| Crystal | Symmetry | System | Theory | Remark | Result |
|---|---|---|---|---|---|
| chromium tungsten oxide (Cr2WO6) | P4_2/mnm | (001) surface plane | an ML model of the study of adsorption in HSE06+D4 (starting from r²SCAN's structures) | - | E_ads of H2O (HSE06+D4) -1.26 eV |
| 1L-MoSi2N4/As(01-12) interface | - | - | ML-r²SCAN+rVV10 with HSE06 band edges | this method failed a lab check | electron injection barrier 0.78 eV |
| MnC4S4·6H2O | P2_1/c | - | ML-r²SCAN+U+rVV10 | - | heat of formation -0.65 eV per atom |
| CBTS | Ama2 | - | ML-r²SCAN+rVV10 | - | estimated band gap 1.14 eV |
| InTm2ScO6 | C2/c | at 300 K | ML-r²SCAN | - | lattice contribution to thermal conductivity in the isotopically pure limit 5.5 W m⁻¹ K⁻¹ |
| amorphous Fe59Mo18Ge23 | - | - | ML-r²SCAN | a learned potential made the glass; the modulus is about 15% above a fully relaxed glass's | modulus of elasticity 134 GPa |
| Cs3CoCl6O12 | Fm-3 | - | ML-r²SCAN+U | - | shear elastic modulus 9.4 GPa |
| SnBa6K2Se9S2 | I-42d | indium replacing tin (InSn) | an ML model of the study of a defect (r²SCAN+rVV10, against HSE06's band edges, with one trapped carrier's self-interaction removed) | further charges may be stable | defect formation energy at mid-gap under the most favorable growth conditions -0.13 eV |
| As9Mg2Cr | P4/mmm | neutral missing chromium atom (VCr), Cr-rich limit | ML-r²SCAN | - | formation enthalpy 1.55 eV |
| intermetallic NbBi | I4_1md | (001) surface plane | an ML model of the study of adsorption in HSE06 (starting from r²SCAN+rVV10's structures) | - | ΔE_O* (HSE06) -1.99 eV |
| amorphous Si0.53Al0.47O1.284N0.321 | - | - | ML-r²SCAN | a learned potential made the glass | estimated Eg (with band tails) 3.71 eV |
| Sr3Sn2O7(100) on a CaF2(110) substrate, coincidence cell 2 | - | - | ML-r²SCAN+rVV10 with HSE06 band edges | - | VBM of Sr3Sn2O7 relative to CaF2 3.22 eV |
| β-Ga2O3/β-(Al0.125Ga0.875)2O3, coherently strained to (001)-oriented β-Al0.5Ga1.5O3 | - | - | an ML model of a dielectric-dependent hybrid+SOC | this method failed a lab check | CBM of β-Al0.25Ga1.75O3 relative to β-Ga2O3 0.20 eV |
| scandium zinc bismuth chloride (Sc3ZnBi3Cl20) | P4_2/m | - | ML-r²SCAN+rVV10 | - | electron effective mass m* 4.3 mₑ |
| intermetallic La5Pd3 | I4/mcm | - | ML-GGA-PBEsol | - | bulk elastic modulus 57 GPa |
| ZnNb2Mg4ThN8 | Pc | (100) surface plane | ML-r²SCAN+rVV10 | - | ionization potential 4.34 eV |
| amorphous Si40Ge30In30 oxide | - | - | ML-r²SCAN | a learned potential made the glass | low-frequency dielectric constant 7.7 |
| intermetallic Zr5Co2Bi | I4/mcm | (312) surface plane | ML-r²SCAN | - | work function φ 3.66 eV |
| Na2CsPO4 | I222 | - | ML-r²SCAN+rVV10 | - | electron effective mass m* 0.47 mₑ |
| GaBe2AsS2 | Pmn2_1 | (010) surface plane | ML-r²SCAN+rVV10 | - | E_surf 0.66 J m⁻² |
| indium hafnium iodide (In2HfI6) | P2_1/c | - | ML-r²SCAN+rVV10 | - | shear elastic modulus 6.3 GPa |
| KTa0.5Sb0.5O3/CaZr0.75Ti0.25O3, coherently strained to (001)-oriented BaZrO3 | - | - | an ML model of a dielectric-dependent hybrid+SOC | this method failed a lab check | VBM of KTa0.5Sb0.5O3 relative to CaZr0.75Ti0.25O3 0.03 eV |
| ZrHf2O6 | C2/m | - | ML-PBE0 | - | ε(0) 16.4 |
| amorphous (Y2O3)0.56(Nb2O5)0.44 | - | - | ML-r²SCAN with HSE06's shift | a learned potential made the glass; this method failed a lab check | estimated Tauc optical gap 4.53 eV |